Predictions of a model fitted to DFT.

Compound; Symmetry; Functional; Result
Fr2CaHfSe4; P2/m; ML-r2SCAN+rVV10; m_h 0.69 m₀
BaAl4O7; Pmn2_1; ML-DFT (r2SCAN); m_h 7.4 m₀
BaCaZnN2; I4mm; ML-DFT (r2SCAN); m_h 1.09 m₀
Y2RuO7; P21; ML-r2SCAN+rVV10; m_h 7.2 m₀
NaCaCoH6; F-43m; ML-DFT (r2SCAN); m_h 45 m₀
AgCdHgAlTe4; I-4; ML-HSE06 with spin-orbit coupling where it matters, averaged at 300 K, over all directions; direction-averaged hole mass from HSE06 0.53 m₀
Li6Ni9FeO20; P-1; ML-r2SCAN+U; m_h 4.3 m₀
Fr3CoH6; Fm-3m; ML-DFT (r2SCAN); m_h 38 m₀
Tl4GeSe4; P-31c; ML-r2SCAN+rVV10; m_h 0.64 m₀
Ca2Sc2O5; Ima2; ML-DFT (r2SCAN); m_h 1.21 m₀
AgC3N2H6S; P-1; ML-r2SCAN+rVV10; m_h 2.82 m₀
K2Zn(PO4)2·6H2O; P2_1/c; ML-DFT (r2SCAN); m_h 16.3 m₀
BiZrTaO6; P-31c; ML-DFT (r2SCAN); m_h 0.55 m₀
BaCaZnF6; P-31c; ML-DFT (r2SCAN); m_h 13.0 m₀
Na5Se3; I4/m; ML-r2SCAN+rVV10; m_h 2.62 m₀
Sr3SnP3; P2_1/m; ML-r2SCAN+rVV10; m_h 0.74 m₀
AgCrHfSe4; Imma; ML-r2SCAN+rVV10; m_h 0.55 m₀
SrAl3Zn2F15; P-31m; ML-DFT (r2SCAN); m_h 11.5 m₀
AlTeI; Pnnm; ML-r2SCAN+rVV10; m_h 1.10 m₀
CdNb2O6; P-31m; ML-DFT (r2SCAN); m_h 1.65 m₀
BaSr3Zr4O12; Pm; ML-DFT (r2SCAN); m_h 3.5 m₀
Hf3ZrGe2Se8S8; P-1; ML-r2SCAN+rVV10; m_h 1.08 m₀
AgNbTeO6; P-31c; ML-DFT (r2SCAN); m_h 1.78 m₀
Ti3Mn6Ni4Sn2O23; I-4; ML-r2SCAN+U; m_h 6.6 m₀
ZnCO3·5H2O; P1; ML-r2SCAN+rVV10; m_h 12.3 m₀
CsNbF5; Imma; ML-DFT (r2SCAN); m_h 23.9 m₀
Ta3S2N3O; Cmm2; ML-r2SCAN+rVV10; m_h 0.92 m₀
Mg5(BO3)3F; Pnma; ML-DFT (r2SCAN); m_h 6.5 m₀
KLi2(SeO4)2(OH)2; C2/m; ML-DFT (r2SCAN); m_h 13.1 m₀
MgH2Br2; C2/m; ML-r2SCAN+rVV10; m_h 2.81 m₀
Ca3MgS4; P4/mmm; ML-r2SCAN+rVV10; m_h 0.95 m₀
Li5Ga2SbTe4; I-42d; ML-r2SCAN+rVV10; m_h 0.58 m₀